Estimates for ideal, clean interfaces

Q: What does estimated r2SCAN+rVV10 give for a BaMoO3(100)/Pt3Te4(0001) junction?
A: The work of separation is 0.98 J/m².

Q: What does estimated r2SCAN+rVV10 give for Fd-3m Ge(100) on Fm-3m Li2Te(111)?
A: The work of separation is 0.53 J/m².

Q: What does estimated r2SCAN+rVV10 give for F-43m CuCl(110) on Pnnm RuP2(010)?
A: The work of separation is 1.41 J/m².

Task: estimate the estimated r2SCAN+rVV10 result for a Zr3GeO8(101)/copper(I) bromide (110) junction.
Answer: work of separation 0.88 J/m²

Q: What does estimated r2SCAN+rVV10 give for a Hf3AlN(010)/RbHgF3(110) junction (remark: this method failed a lab check: work of separation)?
A: The work of separation is 4.09 J/m².

Task: estimate the estimated r2SCAN+rVV10 result for Cmcm ZrSi2(010) on R-3m Ba3As2O8(01-12) (remark: this method failed a lab check: work of separation).
Answer: work of separation 1.13 J/m²

Task: estimate the estimated r2SCAN+rVV10 result for an iron(110)/SrAgP(10-12) junction (remark: this method failed a lab check: work of separation).
Answer: work of separation 2.13 J/m²

Task: estimate the estimated r2SCAN+rVV10 result for a Hf3Si2(100)/pentatungsten trisilicide (110) junction.
Answer: work of separation 4.4 J/m²

Task: estimate the estimated r2SCAN+rVV10 result for P4/mmm CoPt(100) on Pm-3m ErMg(111).
Answer: work of separation 4.34 J/m²

Q: What does estimated r2SCAN+rVV10 give for a titanium(III) oxide (11-20)/niobium diboride (10-11) junction?
A: The work of separation is 1.77 J/m².

Task: estimate the estimated r2SCAN+rVV10 result for a zirconium silicate (100)/zirconium dichloride (0001) junction.
Answer: work of separation 0.33 J/m²

Q: What does estimated r2SCAN+rVV10 give for the interface between barium(110) and rock salt-structured scandium nitride (001) (remark: this method failed its lab check)?
A: The work of separation is 0.66 J/m².

Q: What does estimated r2SCAN+rVV10 give for a diniobium carbide (201)/thallium(0001) junction?
A: The work of separation is 2.09 J/m².

Task: estimate the estimated r2SCAN+rVV10 result for the interface between CuAu(101) and Si-terminated 312 MAX-structured titanium silicon carbide (0001) (remark: this method has passed no lab check, and failed one on pairs that react).
Answer: work of separation 2.54 J/m²

Task: estimate the estimated r2SCAN+rVV10 result for P63/mmc Tl(10-11) on Fm-3m SrSe(100) (remark: this method failed a lab check: work of separation).
Answer: work of separation 0.48 J/m²

Q: What does estimated r2SCAN+rVV10 give for a LaMg(110)/tungsten carbide (10-10) junction?
A: The work of separation is 3.58 J/m².

Q: What does estimated r2SCAN+rVV10 give for a vanadium(110)/Ba2BiSbO6(01-12) junction (remark: this method failed a lab check: work of separation)?
A: The work of separation is 1.57 J/m².

Q: What does estimated r2SCAN+rVV10 give for Im-3m Fe(110) on Cmcm HfSi2(021)?
A: The work of separation is 3.84 J/m².

Task: estimate the estimated r2SCAN+rVV10 result for a Nb2Se3(10-1)/LaZn5(11-21) junction.
Answer: work of separation 1.08 J/m²

Q: What does estimated r2SCAN+rVV10 give for a SrHg(100)/Cu3Al(100) junction?
A: The work of separation is 1.93 J/m².

Q: What does estimated r2SCAN+rVV10 give for a strontium selenide (100)/ruthenium diarsenide (101) junction?
A: The work of separation is 0.78 J/m².

Q: What does estimated r2SCAN+rVV10 give for a RbHoS2(10-14)/InGaSb2(100) [zincblende (110)] junction?
A: The work of separation is 0.43 J/m².

Q: What does estimated r2SCAN+rVV10 give for a thulium(10-11)/NdMg2(110) junction?
A: The work of separation is 2.06 J/m².

Task: estimate the estimated r2SCAN+rVV10 result for an YPt2(111)/aluminum phosphate (10-10) junction (remark: this method failed a lab check: work of separation).
Answer: work of separation 2.05 J/m²